formula	symmetry	case	theory	remark	result
LiCaSb(210) surface	F4̄3m	-	ML-r²SCAN+rVV10	-	surface energy 0.76 J/m²
AcFeO₂(OH)₂	C2/m	-	ML-hybrid DFT (HSE06)	-	predicted band gap 3.70 eV
Hf₂Pd/cadmium sulfide (0001) contact	-	-	ML-r²SCAN with HSE06 band edges	this method failed a lab check	electron barrier -0.26 eV
NiPd₆TlH₂	P4/mmm	-	ML-DFT (r2SCAN)	-	bulk modulus 166 GPa
KAcW₂O₈(421̄) surface	C2/m	from the bulk band edges	ML-hybrid DFT (HSE06)	-	ionization potential 7.92 eV
AgMg2GaS4	I-42m	-	ML-DFT (r2SCAN)	-	mean lattice thermal conductivity with one isotope of each element at 300 K by the Boltzmann equation in r2SCAN 3.5 W/(m K)
ScFe4Bi2SbS11	P1	-	ML-r²SCAN+rVV10	-	predicted band gap 0.39 eV
amorphous As69Mg31 oxide	-	-	ML-DFT (r2SCAN)	a learned potential made the glass	formation energy -2.18 eV/atom
CuMg₂GaSe₄(100) surface	I4̄	-	ML-DFT (r2SCAN)	-	ionization potential 5.41 eV
CaHfUCdN₄(102) surface	I4̄2m	-	ML-DFT (r2SCAN)	-	work function 2.75 eV
Cs₄Li₃CaSbTe₃	P4/nmm	-	ML-hybrid DFT (HSE06)	-	predicted band gap 2.09 eV
K₄Mg₃VF₁₂	Im3̄m	-	ML-hybrid DFT (HSE06)	-	predicted band gap 4.08 eV
LiReO4	I41/a	(112) surface	ML-DFT (r2SCAN)	-	ionization potential 8.53 eV
Pm-3n V3Ge(110) on Fd-3m Ge(100), fit 2	-	-	ML-r²SCAN+rVV10 with HSE06 band edges	this method failed a lab check	electron barrier 0.61 eV
Ni(111) on SnO2(101) (rutile structure)	-	-	ML-r²SCAN+rVV10 with HSE06 band edges	-	electron barrier 0.05 eV
Hf₃Zn₈Fe₂Au₄	I4̄m2	-	ML-DFT (r2SCAN)	-	bulk modulus 130 GPa
a-Ta₀.₆Ga₀.₄O₂.₁	-	-	ML-r²SCAN+rVV10	a learned potential made the glass	Young's modulus 88 GPa
amorphous ZrLuO₄ in contact with 3C-SiC	-	-	ML-r²SCAN with hybrid band edges	a learned potential made the glass; this method failed a lab check	electron barrier 2.51 eV
W₄In₁₇	C2/c	-	ML-DFT (r2SCAN)	-	predicted band gap 0.00 eV
LaZn₅/aluminum nitride (0001) contact	-	-	ML-r²SCAN with HSE06 band edges	this method failed a lab check	electron barrier 2.19 eV
magnesium indium sulfide (100)/cubic germanium telluride (100) junction	-	-	ML-r²SCAN+rVV10	this method failed a lab check	work of separation 0.48 J/m²
GST124(0001)/copper gallium oxide (011̄2) junction	-	-	ML-r²SCAN+rVV10	this method failed a lab check	work of separation 0.44 J/m²
Cs2Rb6Mg9Zn3F32	Pmn21	-	ML-r²SCAN+rVV10	without LO-TO splitting	highest zone-center phonon frequency 561 cm⁻¹
a-Te₀.₆₉Ga₀.₁₄Si₀.₁₃As₀.₀₄	-	-	ML-r²SCAN+rVV10	a learned potential made the glass	Young's modulus 20.2 GPa
Al₂NiZrO₆(010) surface	P2₁/c	-	ML-RPBE	-	adsorption energy of H by RPBE -0.14 eV
Y3MgSn2	Cmcm	-	ML-DFT (r2SCAN)	-	predicted band gap 0.00 eV
Na₆PbO₅	I4mm	-	ML-DFT (r2SCAN)	-	static dielectric constant 8.5
Cd2SiS4	Pnma	(010) surface	ML-DFT (r2SCAN)	-	ionization potential 6.37 eV
amorphous SiO2/HfO2 with an oxide layer of 75% Ti and 25% Bi	-	-	ML-DFT (r2SCAN)	a learned potential made the glass; this method failed a lab check; the HfO2 is largely crystalline	threshold shift -0.265 V
Au₃AlO₄	P1̄	-	ML-DFT (r2SCAN)	-	mean linear thermal expansion at 300 K 7.0 ppm/K
YSc3Cl4O4	Fdd2	-	ML-r²SCAN, quasi-harmonic to first order	-	mean linear thermal expansion at 300 K by r2SCAN 11.9 10⁻⁶/K
Sc6Ta12Ti3N10	P42/mnm	(210) surface	ML-DFT (r2SCAN)	-	surface energy 2.38 J/m²